Surrogate-model predictions

- PaN(111) (Fm-3m) with a LuRh2(111) (Fd-3m) overlayer: ML-r2SCAN+rVV10 ideal work of separation (W_sep) 5.2 J/m2
- YOF(01-12) (R-3m) with an Y2Si2O7(110) (C2/m) overlayer: ML-r2SCAN+rVV10 ideal work of separation (W_sep) 1.6 J/m2
- Ru2Si(001) (Pnma) with an Ag3Sn(100) (Pmmn) overlayer: ML-r2SCAN+rVV10 ideal work of separation (W_sep) 2.4 J/m2
- Fm-3m Li2O(111) on Fm-3m HfO2(111): ML-r2SCAN+rVV10 ideal work of separation (W_sep) 0.4 J/m2